Surrogate-model predictions

the Cmcm TiSi2(010)/I4/mmm Sr2TiO4(001) interface was studied in ML-estimated r²SCAN+rVV10 (remark: this method failed a lab check: work of separation), where its ideal work of separation equals 1.28 J/m². the Fm-3m Co(111)/P-6m2 NbN(10-10) interface was studied in ML-estimated r²SCAN+rVV10, where its ideal work of separation equals 3.1 J/m².